Machine-learning estimates for possibly hypothetical materials:

compound, space group, method, result
O5Rb3Re, No. 63, ML-r²SCAN, magnetic moment per atom 0.000 μ_B/atom
CSnZr3, No. 221, ML-r2SCAN+rVV10, Fermi-level density of states 0.61 per eV per atom
BaLuMoO6Rb, No. 216, ML-r²SCAN, Young's modulus (Y) 219 GPa
AgCu4Ni3O16, No. 216, ML-r²SCAN, R at λ = 650 nm 43.1 %
AsS3Sb, No. 12, ML-r2SCAN+rVV10, ∂Eg/∂p -84 meV/GPa
Sc4RuAu, P4/mmm, ML-r²SCAN, R at λ = 633 nm 50.7 %
AlAs2Pb2Sc4, No. 194, ML-r²SCAN, Fermi-level density of states 0.439 per eV per atom
As2Li28Ni4O21, No. 113, ML-r²SCAN, phonon free energy Fph(200 K) 70.0 meV/atom